Estimates, from a fitted model

Table. ML-estimated band gap [electronvolts].
PrAl3Te6 is 1.3
Na1.7Cu0.3S is 2.8
CaSr0.05Hf0.95F6 is 9.8
As8C8O5 is 2.8
SiNi2S4 is 1.5
Zn3NaRbS4 is 3.6
Na10Mn3SnO10 is 2.7
Te0.96W0.04O2 is 3.4
Ga4SrS7 is 3.6
Y2.96Sc0.04NTe3 (P21/c) is 1.3
Ta0.5SnP0.5F7 is 5.0
Co4BaLaO7 is 1.3
TeIN is 1.7
Ti0.15Al0.85N is 4.9
Mn0.85Sr0.15O (Fm-3m) is 3.2
Dy0.9Lu0.1VO4 is 3.7
HgIn4Bi0.08As3.92Se is 0.24
Zn2Si0.6Hf0.4S4 is 3.1
Cs2CuCl1.4Br2.6 is 1.9
CuLaCsS3 is 2.1
RbCrGe2O6 is 3.0
InGdSr2Te5 is 1.4
Sn2.55Si0.45N4 is 1.9
HgH2C6SO4 (Pbcm) is 2.9